Output of a DFT surrogate (not simulated directly):

ML-r²SCAN+rVV10 with HSE06 band edges run on single-layer PdS2/Zn(10-10) interface (remark: this method failed a lab check) finished: electron barrier = 0.5 eV
ML-r²SCAN+rVV10 run on MgSb2Te2Se2 [P21/c], neutral vacant tellurium site (Va_Te), Te-rich finished: defect formation energy = 1.4 eV
ML-r²SCAN+rVV10 run on Fm-3m NaCl(100) on F-43m AlAs(110) (remark: this method failed a lab check) finished: work of separation = 0.3 J/m²
ML-r²SCAN+rVV10 with HSE06 band edges run on Bi(0001) on a Sr-terminated SrHfO3(101) substrate finished: electron barrier = 3.5 eV
ML-r²SCAN with hybrid band edges run on InP covered by Ta0.6Y0.4O2.1 (remark: a learned potential made the glass; this method failed a lab check) finished: electron barrier = 2.2 eV
ML-r²SCAN+rVV10 with HSE06 band edges run on single-layer MoSi2N4/ZrN(100) interface (remark: this method failed a lab check) finished: electron barrier = -0.1 eV
ML-HSE06 hybrid DFT run on AgZn2GaTe4 [I-42m], vacant gallium site (Va_Ga) (remark: further charges may be stable) finished: transition level above valence band (+1/0) = 0.3 eV
ML-r2SCAN meta-GGA run on CuRuF8 [C2/m] finished: energy of formation = -1.8 eV/atom
ML-r²SCAN with HSE06 band edges run on AlAs(110)/Cr3Ga interface (remark: this method failed a lab check) finished: electron barrier = 0.7 eV
ML-GGA-PBEsol run on Ag2InGe [P63/mmc] finished: bulk modulus = 79 GPa
ML-HSE06 hybrid DFT run on SrCaTeHfO6 [P4/mmm] finished: estimated band gap = 2.7 eV
ML-r2SCAN meta-GGA run on Bi8TiF6 [P1] finished: hole mass = 1.0 m_e
ML-r2SCAN meta-GGA run on MgRuSn2 [Fm-3m] finished: plasma frequency = 4.7 eV
ML-r2SCAN meta-GGA run on CaAg2InS4 [I-42m] finished: energy of formation = -0.8 eV/atom
ML-r2SCAN meta-GGA run on Mg8RuPd2 [Immm] finished: plasma frequency = 4.5 eV
ML-r2SCAN meta-GGA run on Ge(001)/MoB interface finished: interface energy = 1.8 J/m²
ML-HSE06 hybrid DFT run on Ba2SrGe18 [P4/mmm] finished: estimated band gap = 0.0 eV
an ML model of a dielectric-dependent hybrid+SOC run on Y0.5Bi0.5ScO3/SrSnO3 heterojunction, pseudomorphic on SrTiO3(001) (remark: this method failed a lab check) finished: hole barrier from the first layer into the second = 1.8 eV
ML-r2SCAN meta-GGA run on Pd5AuTe [P4/mmm], (001)-oriented surface finished: adsorption energy of H by r2SCAN = -0.6 eV
ML-r2SCAN meta-GGA run on Sr7Ga16Bi [Cm], (11-1)-oriented surface finished: surface energy = 0.7 J/m2
ML-r²SCAN with HSE06 band edges run on O-terminated diamond(001)/YH2 interface (remark: this method failed a lab check) finished: electron barrier = 4.1 eV
ML-r²SCAN with HSE06 band edges run on ZnSnO3 [R3c], interstitial H (remark: further charges may be stable) finished: transition level above valence band (+1/0) = 3.1 eV
ML-r²SCAN+rVV10 run on ZrGe2(021) [Cmcm]/Cu(111) [Fm-3m] interface, lattice match 4 (remark: this method failed a lab check) finished: work of separation = 2.5 J/m²
ML-r2SCAN meta-GGA run on Ba2Ca2Ga3 [C2/m] finished: plasma frequency = 2.3 eV
ML-r²SCAN+rVV10 with HSE06 band edges run on monolayer MoSi2N4 on Rh(111) (remark: this method failed a lab check) finished: electron barrier = 0.7 eV
ML-RPBE run on ordered AlSb0.2As0.8 [I-4], (100)-oriented surface finished: adsorption energy of H by RPBE = 0.5 eV
ML-r²SCAN+rVV10 run on NaCeGa6Se6S5 [R-3m] finished: hole mass = 17 m_e
ML-r2SCAN meta-GGA run on Y8NbPd8Rh2 [P3] finished: plasma frequency = 2.4 eV
ML-r2SCAN meta-GGA run on amorphous Sb46Te35As19 (remark: a learned potential made the glass) finished: static dielectric constant = 42
an ML model of the study of adsorption in HSE06 (starting from r²SCAN's structures) run on Ti3Si [P42/n], (110)-oriented surface finished: adsorption energy of H by HSE06 = -1.2 eV
ML-r2SCAN meta-GGA run on Sc5Ti2Zn3Co12Pt8 [P4mm] finished: estimated band gap = 0.0 eV
ML-r²SCAN with HSE06 band edges run on Ba3Sr4O7 [Immm], interstitial hydrogen atom (H_i), in the growth that favours it most (remark: further charges may be stable) finished: formation energy with Fermi level in mid gap = 0.5 eV